Rough figures, taken from calculations and perturbed at random

{"compound": "beta-Ga2O3", "space_group": "C2/m", "system": "Zr on Ga's site next to interstitial H", "method": "approximate hybrid DFT (HSE06)", "binding energy (positive if they attract) (Fermi level at the host's own trapped hole's level) [eV]": -0.19}
{"compound": "HfO2 (hafnium dioxide)", "space_group": "Pca2_1, #29", "system": "zirconium–zirconium complex (ZrHf–ZrHf)", "method": "approximate hybrid DFT (HSE06)", "binding energy (positive if they attract) (Fermi level at the conduction band's bottom) [eV]": -0.37}
{"compound": "GaN (gallium(III) nitride)", "system": "magnesium–scandium complex (MgGa–ScGa)", "method": "approximate hybrid DFT (HSE06)", "binding energy (positive if they attract) (Mg_Ga(-1) + Sc_Ga(0) → Mg_Ga–Sc_Ga(-1)) [eV]": 0.16}
{"compound": "InGaZnO4 (IGZO)", "space_group": "P2/m, #10", "system": "tin–tin complex (SnGa–SnIn), an ordered alloy", "method": "approximate hybrid DFT (HSE06)", "binding energy (positive if they attract) (between neutral defects) [eV]": 0.05}
{"compound": "HfZrO4 (HZO)", "space_group": "Pc, #7", "system": "fluorine–lanthanum complex (FO–LaZr), an ordered alloy", "method": "approximate hybrid DFT (HSE06)", "binding energy (positive if they attract) (F_O(+1) + La_Zr(0) → F_O–La_Zr(+1)) [eV]": 0.14}
{"compound": "3C-silicon carbide", "space_group": "F-43m, #216", "system": "boron–vacancy complex (BC–VC)", "method": "approximate hybrid DFT (HSE06)", "binding energy (positive if they attract) (Fermi level at the valence band's top) [eV]": 0.18}
{"compound": "α-quartz silicon dioxide", "space_group": "P3_221, #154", "system": "magnesium–nitrogen complex (MgSi–NO)", "method": "approximate hybrid DFT (HSE06)", "remark": "Mg_Si–N_O(-3) may not be converged; Mg_Si–N_O can rearrange into a lower defect", "binding energy (positive if they attract) (Fermi level at the conduction band's bottom) [eV]": -2.33}
{"compound": "bixbyite indium sesquioxide", "system": "nitrogen–zirconium complex (NO–ZrIn)", "method": "approximate hybrid DFT (HSE06)", "remark": "N_O–Zr_In(+3) has rearranged away from the named sites", "binding energy (positive if they attract) (N_O(+2) + Zr_In(+1) → N_O–Zr_In(+3)) [eV]": -0.73}